Estimated by a model fitted to DFT

| compound | functional | work of separation [J/m²] |
|---|---|---|
| Zr3Ge(100) (P42/n)/LaRh2(110) (Fd-3m) | ML-r2SCAN+rVV10 | 3.88 |